This document contains no calculations or measurements, only machine-learned estimates of what each named method would give. Some random noise has been added.

The defect binding energy (pair and separate parts all uncharged, positive means bound) that ML-estimated HSE06 assigns to the Na_i defect paired with Zn at an interstitial site at nearest-neighbour distance in hexagonal La2O3 is 1.2 eV.
For a system consisting of the nearest-neighbour pair of substitutional F on the N site and Pd occupying one B site in BN (P63/mmc), the ML-estimated HSE06 binding energy (cost of moving the two defects far apart, all species neutral) is about 5.45 eV.
What does ML-estimated HSE06 give for the pairwise binding energy of a defect pair in SnO2 (P42/mnm) with the Ga_Sn substitutional defect next to one Au atom in an interstitial position (remark: all defects neutral)? 2.30 eV.
In this work, the neutral-pair binding energy (positive when the pair is more stable than its separate neutral parts) for a pair of adjacent defects in SnO comprising one Sc atom in place of a host Sn atom and one Nb atom in an interstitial position at the ML-estimated HSE06 level is 0.2 eV.
The short answer is that the ML-estimated HSE06 binding energy (cost of moving the two defects far apart, all species neutral) for N at an interstitial site directly beside the La-on-Zn substitution in zinc-blende ZnSe is 3.36 eV.
As for a complex of the F_O substitutional defect and the Y_Si substitutional defect at nearest-neighbour separation in hafnon, HfSiO4, the binding energy (energy released when two neutral defects form a neutral pair) with ML-estimated HSE06 comes out at about 7.0 eV.
The ML-estimated HSE06 functional places the complex binding energy (sum of the two neutral formation energies minus that of the neutral pair) for Sc occupying one B site and an interstitial Ta atom in adjacent positions in the cubic BN lattice at about 0.9 eV.
Checked the ML-estimated HSE06 neutral complex binding energy for Y occupying one Mo site directly beside substitutional P on the Mo site in bulk 2H-MoS2 and got 0.3 eV.
For a system consisting of La2O3 (P-3m1) with one Cl atom in place of a host O atom sitting right next to an interstitial Au atom, the ML-estimated HSE06 pair binding energy (neutral charge states, negative if unbound) is about 2.63 eV.
For rutile SnO2 containing Li on the Sn sublattice and an empty Sn lattice site as nearest neighbours, we find the ML-estimated HSE06 pair binding strength (energy by which the neutral pair lies below its separate neutral constituents) to be about -0.5 eV.
